Estimates, from a fitted model

For each compound: ML-estimated lattice constant c [Å]; ML-estimated mean atomic volume [Å³/atom]; ML-estimated formation enthalpy [eV/atom]
Ag12 Co7 Ga2 (P-6, No. 174), 4.90, 15.08, 0.15
La6 Mn1 Se14 Sn2 (P3, No. 143), 6.8, 26.6, -1.68
Ce1 Mg2 (P63/mmc, No. 194), 8.1, 28.0, -0.12
Al5 Ce10 Cl4 (I4/mcm, No. 140), 10.2, 27.4, -1.12
Ba1 Ge3 Ni1 (I4mm, No. 107), 10.0, 20.3, -0.50
Ca1 Nd2 O10 Ti3 (I4/mmm, No. 139), 19.4, 12.20, -3.54
Cr1 Nd1 O4 Sr1 (I4/mmm, No. 139), 14.3, 13.01, -3.17
Ce2 N1 Sb1 (P4/nmm, No. 129), 9.3, 25.1, -1.51